These calculated values have been blurred a little, so none is exact

[approximate r2SCAN] garnet Y3Al5O12, interstitial Ru atom, q = +1, unpaired electrons: 1: migration barrier (along [1 1 1]) = 1.21 eV
[approximate HSE06] 4H-SiC, complex of substitutional P on the C sublattice and S replacing a C atom: transition level above valence band (+3/+2) = 1.78 eV
[approximate HSE06] monoclinic ZrO2 in P21/c, Ta-on-Zr substitution next to the O monovacancy: energy lowering upon pairing, Ta_Zr(0) + v_O(0) → Ta_Zr–v_O(0) = 0.4 eV
[approximate HSE06] wurtzite GaN, vacant gallium site beside germanium substituting for gallium: transition level above valence band (+1/0) = 0.6 eV
[approximate HSE06] quartz (SiO2) in P3221, Ga_Si-Sn_Si pair (remark: some electrons of Ga_Si–Sn_Si(-2) may be the host's own): binding energy (positive if they attract) (Ga_Si(-1) + Sn_Si(-1) → Ga_Si–Sn_Si(-2)) = -0.84 eV
[approximate HSE06] periclase (MgO), empty O lattice site in the first coordination shell of a single Na atom replacing Mg: E_B (neutral) = 4.12 eV
[approximate HSE06] baddeleyite-type HfO2, Y at a site normally held by Hf and S on the O sublattice on neighbouring sites (remark: a level of S_O–Y_Hf may be missing): depth of the +3/+1 level below the CBM = 3.93 eV
[approximate HSE06] α-BeO, first-neighbour pair formed by the B-on-Be substitution and F on the O sublattice (remark: B_Be–F_O(-4) can rearrange into a lower defect; B_Be–F_O(-4) may not be converged; B_Be–F_O can rearrange into a lower defect): association energy for B_Be(-3) + F_O(-1) → B_Be–F_O(-4) = 2.04 eV
[approximate HSE06] cubic BN, Mg atom occupying a B site: energy of the 0/-1 transition above the valence band top = 0.68 eV
[approximate HSE06] corundum (Al2O3), nearest-neighbour configuration of a single O interstitial and the Si-on-Al substitution: complex binding energy for total charge -1 = 1.23 eV
[approximate HSE06] diamond cubic Si in Fd-3m, Ga on Si's site next to a vacancy of Si: binding energy (positive if they attract) (Ga_Si(-1) + v_Si(+2) → Ga_Si–v_Si(+1)) = 1.5 eV
[approximate HSE06] C in Fd-3m, Mg_C-Sn_C pair: binding energy (positive if they attract) (Mg_C(0) + Sn_C(0) → Mg_C–Sn_C(0)) = 5.52 eV
[approximate HSE06] crystalline InGaZnO4, with Ga and Zn ordered in rows, Zn replacing a Ga atom paired with a Ga vacancy (remark: v_Ga(-2) can rearrange into a lower defect; v_Ga can rearrange into a lower defect): reaction energy gain for Zn_Ga(-1) + v_Ga(-2) → Zn_Ga–v_Ga(-3) = -0.74 eV
[approximate HSE06] rutile TiO2 in P42/mnm, Al substituting for Ti next to a single O vacancy (remark: sensitive to the host's soft mode): complex binding energy with E_F at the host's own trapped hole's level = -0.09 eV
[approximate HSE06] wurtzite ZnO, nearest-neighbour pair of the Li-on-Zn substitution and Mg at a site normally held by Zn (remark: a level of Li_Zn(0) may be missing; Li_Zn probably holds its hole too weakly here): binding energy, neutral complex from neutral partners = -0.48 eV
[approximate HSE06] HfZrO4 in Pc, Br in interstitial configuration with charge +1, ordered ferroelectric: kinetic barrier to long-range diffusion (along [0 0 1]) = 1.26 eV
[approximate HSE06] beta-Ga2O3 in C2/m, first-neighbour pair formed by an empty Ga lattice site and substitutional Al on the Ga site (remark: Al_Ga–v_Ga(+1) can rearrange into a lower defect; Al_Ga–v_Ga can rearrange into a lower defect; v_Ga(+1) can rearrange into a lower defect; the host may rearrange around v_Ga(+1); v_Ga can rearrange into a lower defect): binding energy of the +1 complex = -0.63 eV
[approximate HSE06] w-AlN, Ga replacing an Al atom paired with a V_Al vacancy (remark: Ga_Al–v_Al can rearrange into a lower defect): transition level above valence band (+1/0) = 0.9 eV
[approximate HSE06] hexagonal La2O3, N_O-Sr_La complex (remark: the host may rearrange around N_O–Sr_La(+1); the host may rearrange around N_O(+2)): binding energy for N_O(+2) + Sr_La(-1) → N_O–Sr_La(+1) = 0.65 eV
[approximate HSE06] hafnon, HfSiO4, nearest-neighbor pair of the O vacancy and a Si_Hf substitution: binding energy with pair and constituents neutral = -0.14 eV
[approximate HSE06] rhombohedral LaAlO3 in R-3c, 1NN complex of Sr on the La sublattice with one Mg atom in place of a host Al atom: 0/-2 charge-state transition energy above the VBM = 0.28 eV